Read every value below as a machine-learned estimate of what the stated method would give, not as a calculation or measurement. Some random noise has been added.

In this work, the binding energy of the complex (neutral defects, energy cost of separating the pair) for the carbon-magnesium pair (C$_{Sc}$–Mg$_{Sc}$) in C-type Sc$_2$O$_3$ at the ML-estimated HSE level is 4.63 eV.
Using ML-estimated HSE, we find that the binding energy (positive if they attract) (between neutral defects) for the titanium-zinc pair (Ti<sub>i</sub>–Zn<sub>i</sub>) in wurtzite ZnO is 0.6 eV.
For a system consisting of As on N's site next to vanadium on Al's site in wurtzite AlN (P63mc), the ML-estimated HSE binding energy (positive if they attract) (between neutral defects) is about 1.3 eV.
If you need the E_bind (> 0 is attractive) for neutral pair from neutral constituents for a pair made of substitutional Be on the Zn site and a native Zn interstitial in wurtzite ZnO, ML-estimated HSE gives 0.7 eV.
With ML-estimated HSE, the binding energy (positive if they attract) (between neutral defects) for Si substituting for In adjacent to Co in an interstitial position in InP is about 0.6 eV.
The ML-estimated HSE value of the binding energy of the complex for neutral defects (positive means attraction) for a Pt interstitial paired with Na incorporated on the Si sublattice in quartz (silicon(IV) oxide) (No. 154) is 9.0 eV.
The ML-estimated HSE number for the binding energy of the complex (positive means attraction) for neutral defects of Zr on Hf's site next to interstitial vanadium in HfO2 (Pca21) is 1.0 eV.
Going by ML-estimated HSE, the pairwise binding energy for the Cr_Te substitutional defect and antimony on the Te sublattice side by side in MoTe₂ monolayer (remark: all defects neutral) should be about 1.1 eV.
As for a tungsten interstitial paired with a palladium interstitial (W<sub>i</sub>–Pd<sub>i</sub>) in 4H-SiC (P6<sub>3</sub>mc), the binding energy E<sub>b</sub> (neutral pair from neutral constituents, positive if bound) with ML-estimated HSE comes out at 2.5 eV.
Applied to the complex formed by bismuth at the oxygen position and the copper interstitial in rutile GeO2 (P42/mnm), ML-estimated HSE gives the E_bind (positive = bound) for neutral pair from neutral constituents as about 1.4 eV.
The binding energy (positive if they attract) (between neutral defects) obtained with ML-estimated HSE for Si on Te's site next to interstitial Pt in zinc-blende CdTe (F-43m) is 2.0 eV.
